ML estimates for possibly hypothetical materials (not first-principles results)

With ML-r²SCAN+U, we obtain for InVO5P (P-1) a phonon free energy at 50 K of 83.1 meV per atom.

Calculations on In2Pd2Y (I4/mmm) with ML-DFT (r2SCAN) yield a phonon free energy at 50 K of 19.4 meV per atom.

With ML-DFT (r2SCAN), we obtain for Fe3Pd (P4/mmm) a phonon free energy at 50 K of 34.4 meV per atom.

Calculations on VAuSrTe3 (P2_1/m) with ML-DFT (r2SCAN) yield a phonon free energy at 50 K of 17.8 meV per atom.

With ML-DFT (r2SCAN), we obtain for Fe4ScCaSi4 (Cc) a phonon free energy at 50 K of 45.6 meV per atom.

Calculations on ordered SrTe0.2S0.8 (Immm) with ML-r²SCAN+rVV10 yield a phonon free energy at 50 K of 26.5 meV per atom.

With ML-DFT (r2SCAN), we obtain for Al3LiNa2Ge3 (P4_122) a phonon free energy at 50 K of 36.9 meV per atom.

With ML-r²SCAN+rVV10, we obtain for Sn2Mg2AsP3 (C2) a phonon free energy at 50 K of 40.1 meV per atom.

Calculations on Lu2BaO4 (Cmcm) with ML-DFT (r2SCAN) yield a phonon free energy at 50 K of 49.8 meV per atom.

Calculations on Sm4Cu2O7 (C2/m) with ML-DFT (r2SCAN) yield a phonon free energy at 50 K of 51.5 meV per atom.

Calculations on Fe3YC (P2_1) with ML-DFT (r2SCAN) yield a phonon free energy at 50 K of 48.4 meV per atom.

Calculations on Li5H4CuN3O (Pnma) with ML-r²SCAN+rVV10 yield a phonon free energy at 50 K of 143.3 meV per atom.

Calculations on Ba3MgSbAs2Pd (R-3) with ML-DFT (r2SCAN) yield a phonon free energy at 50 K of 19.7 meV per atom.

Calculations on MgMoO4 (I41/amd) with ML-DFT (r2SCAN) yield a phonon free energy at 50 K of 72.5 meV per atom.

With ML-DFT (r2SCAN), we obtain for Al16Pd7Hf6 (Fm-3m) a phonon free energy at 50 K of 39.2 meV per atom.

Calculations on Al4Ni3SmO12 (Im-3) with ML-DFT (r2SCAN) yield a phonon free energy at 50 K of 79.8 meV per atom.

Calculations on W2Mn4O9 (Cc) with ML-r²SCAN+U yield a phonon free energy at 50 K of 61.5 meV per atom.

Calculations on Cr2Tb2P5SeS12 (P-1) with ML-r²SCAN+rVV10 yield a phonon free energy at 50 K of 47.1 meV per atom.

With ML-DFT (r2SCAN), we obtain for AlPt3 (Pmmn) a phonon free energy at 50 K of 27.4 meV per atom.

With ML-r²SCAN+rVV10, we obtain for Ag2BaGeO2S2 (C2) a phonon free energy at 50 K of 40.1 meV per atom.

With ML-DFT (r2SCAN), we obtain for Ca3CrN4 (Pmn21) a phonon free energy at 50 K of 69.2 meV per atom.

With ML-DFT (r2SCAN), we obtain for Si3N4 (P-43m) a phonon free energy at 50 K of 115.9 meV per atom.

Calculations on CdCsAs (P4/nmm) with ML-r²SCAN+rVV10 yield a phonon free energy at 50 K of 15.1 meV per atom.

Calculations on MnBaH9 (P6_3/mmc) with ML-DFT (r2SCAN) yield a phonon free energy at 50 K of 181.6 meV per atom.

With ML-r²SCAN+rVV10, we obtain for KCo(C2O4)F (P21/c) a phonon free energy at 50 K of 94.6 meV per atom.

With ML-r²SCAN+U, we obtain for WNb3Cr2O12 (I4_1md) a phonon free energy at 50 K of 70.8 meV per atom.

With ML-DFT (r2SCAN), we obtain for GaKRb2F6 (R-3m) a phonon free energy at 50 K of 38.6 meV per atom.

With ML-DFT (r2SCAN), we obtain for Pb2O3 (P-31m) a phonon free energy at 50 K of 45.0 meV per atom.

With ML-DFT (r2SCAN), we obtain for Mg3Mo2O9 (P-1) a phonon free energy at 50 K of 73.6 meV per atom.

With ML-r²SCAN+U, we obtain for Sn6ScCrB6O18 (R-3) a phonon free energy at 50 K of 88.8 meV per atom.

Calculations on In3Y2N5 (Cmc2_1) with ML-DFT (r2SCAN) yield a phonon free energy at 50 K of 57.9 meV per atom.

Calculations on Co2CdBaF8 (P-1) with ML-r²SCAN+U yield a phonon free energy at 50 K of 42.0 meV per atom.